Predictions of a model fitted to DFT.

[ML-DFT-r2SCAN] MgZr3Ti2Pt (I-4m2), (114) face: specific surface energy = 1.7 J m-2
[ML-DFT-PBEsol] FeAl2Ge (P1), (111) face: specific surface energy = 1.4 J m-2